All values below are estimates from a machine-learned model of what the named method would give, not calculations or measurements. Some random noise has been added.

Based on ML-estimated HSE06 hybrid DFT, the binding energy (positive if they attract) (between neutral defects) for an Ag interstitial next to an O interstitial (Ag_{i}–O_{i}) in diamond cubic Si (Fd-3m) is estimated at 0.7 eV.
Note on a nitrogen–gold defect pair (N(Si)–Au(Si)) in diamond cubic silicon (#227): binding energy E_b (isolated defects minus complex) for neutral defects with ML-estimated HSE06 hybrid DFT is 1.9 eV.
With exchange and correlation described by ML-estimated HSE06 hybrid DFT, the total neutral-cluster binding energy for a vacancy whose nearest neighbours include two Ga and one Al in Ge is 1.63 eV.
In the case of a complex of one vacancy and three B on adjoining lattice sites in Ge after capturing the Ti_i defect, the incremental binding energy (separate cluster and interstitial minus the combined complex, all neutral) from ML-estimated HSE06 hybrid DFT is about 4.5 eV.
Method: ML-estimated HSE06 hybrid DFT; property: E_bind for neutral pair from neutral constituents (> 0 is attractive); structure: an Ag–Na defect pair (Ag(i)–Na(i)) in Si; value: 0.9 eV.
Within ML-estimated HSE06 hybrid DFT, the interstitial trapping energy (energy before capture minus energy after, neutral charge states throughout) for a cluster of three Al substituted next to a vacancy in diamond cubic Si (Fd-3m) after capturing one Pd atom in an interstitial position comes to about 2.6 eV.
For a single Au interstitial attached to a cluster of four Se substituted next to a vacancy in α-Ge, the interstitial trapping energy (energy before capture minus energy after, neutral charge states throughout) expected from ML-estimated HSE06 hybrid DFT is 1.7 eV.
The table lists the ML-estimated HSE06 hybrid DFT binding energy (positive if they attract) (between neutral defects) for Mn on Ge's site next to Ru on Si's site in zinc-blende SiGe (F-43m, an ordered alloy) as 1.9 eV.
In the case of the defect in diamond cubic Si (Fd-3m) made by adding an interstitial Ti atom to the vacancy-centred SeV cluster (remark: all defects neutral), the incremental interstitial binding energy from ML-estimated HSE06 hybrid DFT is 2.4 eV.
For the association energy for neutral defects (> 0 is attractive) of P on a lattice site paired with Cu in an interstitial position in diamond-cubic germanium (#227), ML-estimated HSE06 hybrid DFT yields 0.4 eV.
